Estimates, from a fitted model

ML-estimated shear modulus [GPa]:
Co15Rh85 140
KGeW2O8 28
BaNi1.7Co0.3Sb2 (space group No. 139) 28
Si0.38Ge0.62 58
Au4BaO2F10 11
Fe3Ga2Ge3O12 73
Os0.01W0.99O3 80
Y2O 54
CoV 71
Ca4P2S 34
NbMoTi (space group No. 229) 53
Ti0.885Cr0.0784La0.0336O0.0018 (space group No. 229) 39
tritungsten carbide 170
Fe2Gd2SrO7 73
Fe0.98Mn0.02 80
Sm2Ti2Se7 32